Q: What does ML-r2SCAN+rVV10 give for trigonal Sc6Ge2O [P-3m1, #164]?
A: The bulk modulus B0 is 93 GPa.